Machine-learning estimates, not calculations

| Crystal | Symmetry | Case | Method | Remark | Result |
|---|---|---|---|---|---|
| HfO2 | Pca21, orthorhombic | Na_Hf-O_i complex | surrogate HSE | shallow levels aren't counted | transition level above valence band (-1/-3) 1.94 eV |
| wurtzite ZnO | P63mc | P on O's site next to interstitial Fe | ML-HSE | shallow levels aren't counted | transition level above valence band (+2/+1) 1.15 eV |
| θ-Al2O3 | C2/m, monoclinic | substitutional Te impurity at the O site neighboring vanadium in an interstitial position | ML-HSE | shallow levels aren't counted | transition level above valence band (+5/+4) 0.06 eV |
| monoclinic ZrO2 | - | Mg_Zr-Na_Zr complex | ML-HSE | shallow levels aren't counted | transition level above valence band (-3/-5) 2.35 eV |
| 3C-SiC | F-43m, cubic | B_Si-Pd_Si complex | surrogate HSE | shallow levels aren't counted | transition level above valence band (-1/-2) 1.46 eV |
| β-Si3N4 | P63/m, hexagonal | In_Si-Re_Si complex | estimated HSE | shallow levels aren't counted | transition level above valence band (0/-1) 3.44 eV |
| cubic In2O3 | - | Ca_In-N_O complex | ML-HSE | shallow levels aren't counted | transition level above valence band (+3/+2) 1.23 eV |
| ceria (CeO2) | Fm-3m | Ba on Ce's site next to Ge on Ce's site | ML-HSE | shallow levels aren't counted | transition level above valence band (+1/0) 0.56 eV |